Machine-learning estimates, not calculations

ML-r2SCAN+rVV10 run on P-3m1 NiTe2(0001) on top of P6/mmm YCu5(0001) finished: W_sep = 1.83 J/m²
ML-r2SCAN+rVV10 run on Pm-3m FeNi3(110) on top of Immm Sr2PdO3(001) (remark: this method failed a lab check: work of separation) finished: W_sep = 1.79 J/m²
ML-r2SCAN+rVV10 run on Pnma SrNbO3(100) on Fd-3m Mg2GeO4(110) (remark: this method failed a lab check: work of separation) finished: W_sep = 3.09 J/m²
ML-r2SCAN+rVV10 run on P63/mmc AlTi4N3(0001) on P4/mmm MnGa(001) finished: W_sep = 4.25 J/m²
ML-r2SCAN+rVV10 run on Fm-3m Au(111) on top of P4_2/mnm CrO2(100) finished: W_sep = 0.96 J/m²
ML-r2SCAN+rVV10 run on Fm-3m KF(100) on top of P-42_1m BaTe3(001) finished: W_sep = 0.19 J/m²
ML-r2SCAN+rVV10 run on Ccce AuSn4(010) on top of Fd-3m LaPt2(111) finished: W_sep = 2.17 J/m²
ML-r2SCAN+rVV10 run on Pnma CoB(001) on top of Fm-3m SrO(100) (remark: this method failed a lab check: work of separation) finished: W_sep = 1.11 J/m²
ML-r2SCAN+rVV10 run on R-3c LaAlO3(01-12) on top of I-42m Cu2ZnGeS4(001) finished: W_sep = 1.23 J/m²
ML-r2SCAN+rVV10 run on P-6m2 MoP(10-10) on top of Pm-3m LaZn(100) finished: W_sep = 3.25 J/m²
ML-r2SCAN+rVV10 run on I-42m Cu2HgSiTe4(110) on top of Pm-3m CsAu(110) finished: W_sep = 0.67 J/m²
ML-r2SCAN+rVV10 run on P6/mmm CoSn(10-10) on P4/mmm Sr2Nb5O9(001) finished: W_sep = 1.53 J/m²
ML-r2SCAN+rVV10 run on P6_3/mmc V2AlC(0001) on top of Pm-3m CsCl(110) (remark: this method failed a lab check: work of separation) finished: W_sep = 0.58 J/m²
ML-r2SCAN+rVV10 run on P-62m TaN(11-20) on top of Cmcm ZrSi(001) finished: W_sep = 2.69 J/m²
ML-r2SCAN+rVV10 run on Fm-3m Yb(111) on I4/mmm MoSi2(101) finished: W_sep = 2.61 J/m²
ML-r2SCAN+rVV10 run on P4/mmm TiAl(001) on top of Pm-3m Mg3NF3(100) (remark: this method failed a lab check: work of separation) finished: W_sep = 1.47 J/m²
ML-r2SCAN+rVV10 run on NiAl(110)/AlF3(01−12) (remark: this method failed a lab check: a work of adhesion's change between two substrates) finished: W_sep = 0.39 J/m²
ML-r2SCAN+rVV10 run on P6_3/mmc NiSb(10-10) on top of R-3m PdCoO2(01-12) finished: W_sep = 1.13 J/m²
ML-r2SCAN+rVV10 run on P63/mmc Hf(10-10) on I41/amd Zr9S2(001) finished: W_sep = 3.68 J/m²
ML-r2SCAN+rVV10 run on P4/mbm Mo3B2(201) on top of Fm-3m TiN(100) finished: W_sep = 2.36 J/m²
ML-r2SCAN+rVV10 run on R-3m KErS2(0001) on top of R3m Sb2TeSe2(0001) finished: W_sep = 0.28 J/m²
ML-r2SCAN+rVV10 run on P6_3/mmc Tm(0001) on top of Pm-3m NdZn(100) finished: W_sep = 2.52 J/m²
ML-r2SCAN+rVV10 run on R-3 ScCl3(0001) on top of Fdd2 Au2O3(100) finished: W_sep = 0.26 J/m²
ML-r2SCAN+rVV10 run on Pnnm NiSb2(010) on top of Fm-3m YH2(111) finished: W_sep = 1.38 J/m²
ML-r2SCAN+rVV10 run on Pnma ZrPtGe(101) on top of Fddd Ag2SO4(001) (remark: this method failed a lab check: work of separation) finished: W_sep = 2.19 J/m²
ML-r2SCAN+rVV10 run on I4/mmm Gd2BiO2(101) on top of I4/mcm CsN3(110) (remark: this method failed a lab check: work of separation) finished: W_sep = 0.38 J/m²
ML-r2SCAN+rVV10 run on P-3m1 Ag2F(01-11) on top of P3_121 BaZnO2(01-12) (remark: this method failed a lab check: work of separation) finished: W_sep = 1.23 J/m²
ML-r2SCAN+rVV10 run on Pm-3m BaMoO3(100) on F-43m LiAlSi(110) (remark: this method failed a lab check: work of separation) finished: W_sep = 1.62 J/m²
ML-r2SCAN+rVV10 run on Pna2_1 LiB3O5(100) on top of F-43m ZnS(110) finished: W_sep = 0.8 J/m²
ML-r2SCAN+rVV10 run on Sb(0001)/TiC(110) (remark: this method has passed no lab check, and failed one on pairs that react) finished: W_sep = 1.64 J/m²
ML-r2SCAN+rVV10 run on P4_2/mnm IrO2(110) on top of Cmce Ga(001) finished: W_sep = 2.29 J/m²
ML-r2SCAN+rVV10 run on Pnma BaH2(100) on top of Pnma BiCuS2(001) finished: W_sep = 0.94 J/m²